1. trigonal Pd2Bi3Se(10-12) [No. 164]: ML-r2SCAN O adsorption energy (r2SCAN) 1.13 eV
2. tetragonal Y3Ni9Ge2Sb2Ir2(001) [No. 127]: ML-RPBE hydrogen adsorption energy calculated with the RPBE functional -0.44 eV
3. tetragonal Sc5Sn4Se(001) [No. 139]: ML-RPBE RPBE-calculated adsorption energy E_ads for CO -0.56 eV
4. W2Ga5 [P4/mbm], (201) surface: an ML model of the study of adsorption in HSE06+D4 (starting from r2SCAN's structures) H adsorption energy (HSE06+D4) -0.77 eV